Estimates for ideal, clean interfaces

When the tetragonal TiAlN2(110) [rock salt (100)]/fcc Cu(111) interface is calculated with ML-r2SCAN+rVV10, the work per unit area to separate the interface into two free surfaces is 1.9 J/m².

We ran ML-r2SCAN+rVV10 on the tetragonal TaP(001)/tetragonal AcOBr(001) interface (remark: this method failed a lab check: work of separation) and found that its work per unit area to separate the interface into two free surfaces is 0.8 J/m².

We ran ML-r2SCAN+rVV10 on the rhombohedral Sb(0001)/monoclinic In2Ge2O7(010) interface (remark: this method failed a lab check: work of separation) and found that its work per unit area to separate the interface into two free surfaces is 0.6 J/m².

When the fcc Al(100)/cubic AlP(100) interface is calculated with ML-r2SCAN+rVV10 (remark: this method failed a lab check: work of separation), the work per unit area to separate the interface into two free surfaces is 1.4 J/m².